Predictions of a model fitted to DFT for real and hypothetical materials (not calculations)

We ran an ML model of a dielectric-dependent hybrid+SOC on β-Al0.75Ga1.25O3/β-Al1.25Ga0.75O3 on β-AlIn0.25Ga0.75O3(−201) (remark: this method failed a lab check) and found that its ΔE$_c$ (β-Al$_{1.25}$Ga$_{0.75}$O$_3$ relative to β-Al$_{0.75}$Ga$_{1.25}$O$_3$) is 0.45 eV.
When the LaScO$_3$–SrZr$_{0.75}$Hf$_{0.25}$O$_3$ heterointerface, strained to Ba$_{0.5}$Pb$_{0.5}$SnO$_3$ (001) is calculated with an ML model of a dielectric-dependent hybrid+SOC (remark: this method failed a lab check), the ΔE$_c$ (SrZr$_{0.75}$Hf$_{0.25}$O$_3$ relative to LaScO$_3$) is -0.59 eV.